A machine-learned model estimated all of the following values to approximate the stated functional; they are not calculations or measurements. Some random noise has been added.

Evaluating the defect-pair binding energy for a pair of adjacent defects in β-Ga2O3 comprising one B atom in place of a host Ga atom and an empty O lattice site (remark: all defects neutral) with ML-predicted HSE06 gives 0.6 eV.
Note that the ML-predicted HSE06 defect-defect binding energy for substitutional F adjacent to Cl at a site normally held by Ge in germanium (remark: all defects neutral) is about 2.2 eV.
ML-predicted HSE06 | Si (Fd-3m) with a substitutional Zn atom sitting right next to an interstitial Sc atom | pair binding energy (neutral charge states, negative if unbound) | 2.94 eV
The ML-predicted r2SCAN data give the interfacial dopant segregation energy for the Zn interstitial located at the Si(001)/NbCrN boundary (remark: an idealized interface) as -2.39 eV.
For the Pt_Ti substitutional defect and a single Re atom replacing Ti in adjacent positions in the rutile TiO2 lattice, the pair binding strength (energy by which the neutral pair lies below its separate neutral constituents) at the ML-predicted HSE06 level of theory is 0.8 eV.
Modelling interstitial Ta bound to the vacancy-dopant cluster PV in Ge with ML-predicted HSE06, one finds that the sequential binding energy (energy with which the preformed neutral cluster holds one further neutral interstitial) is 3.8 eV.
The interstitial detachment energy (cost of moving the added interstitial far from the cluster, all species neutral) that ML-predicted HSE06 assigns to the Co interstitial attached to a cluster of one C substituted next to a vacancy in silicon is 4.1 eV.
For the relaxed work of separation (cost per unit area of detaching the film, with the impurity on the more favourable face) of Ta(110) deposited over 3.1 atoms/nm² of Mn on WSi2(101) (molybdenum disilicide structure) (remark: not checked against measurements), ML-predicted r2SCAN yields 4.1 J/m2.
Checked the ML-predicted HSE06 association energy (energy released on pairing, with all species neutral) for the nearest-neighbour pair of a single Si atom replacing Mo and a single Te vacancy in monolayer MoTe2 and got 1.6 eV.
The table lists the ML-predicted r2SCAN separation energy per unit area (after relaxation, impurity kept on the side that minimizes the energy) for a film of Ru(0001) on BaO-ended BaZrO3(001) (cubic perovskite structure) with H at a dose of 1.3e15 cm^-2 at the interface (remark: not checked against measurements) as 1.0 J/m2.
Property: interfacial segregation energy; system: the YGa2/SiGe(110) interface with one B atom in an interstitial position (remark: an idealized interface); ML-predicted r2SCAN value: about -3.4 eV.
In the case of the 1NN complex of a single Zn atom replacing Si with Ge at a site normally held by Si in Si (remark: all defects neutral), the pair binding energy from ML-predicted HSE06 is 0.3 eV.
Within the ML-predicted r2SCAN approximation, the dopant segregation energy (positive if the dopant prefers the semiconductor interior to every interface site) for an interstitial F atom located at the Ge(110)/V3Ge boundary (remark: an idealized interface) takes the value -1.6 eV.
Using ML-predicted HSE06, we find that the defect-pair binding energy (all species neutral, positive for attraction) for the Re-on-Sn substitution adjacent to interstitial O in rutile SnO2 is about 0.95 eV.
